formula; method; interface dipole [eV]
Ag3PS4(100) covered by CrSb(10-10); ML-r2SCAN+rVV10; 0.00
Fm-3m Ag(111) on Pcca BiGaO3(001); ML-r2SCAN+rVV10; -0.10
hexagonal MoTe2(0001) covered by ZrSiO4(100); ML-r2SCAN+rVV10; 0.16
GaAs(111)B covered by TmNiSb(100); ML-r2SCAN+rVV10; -0.95
Cmcm Ta3N5(001) on Fm-3m CaO(100); ML-r2SCAN+rVV10; 1.90
InP(111)A covered by MnTe(0001), lattice match 2; ML-r2SCAN+rVV10; 0.59
TiO2(101) (P42/mnm) covered by Nd2O3(01-11); ML-r2SCAN+rVV10; -1.35
Cu2ZnGeSe4(001) covered by Zr3O(0001); ML-r2SCAN+rVV10; -0.41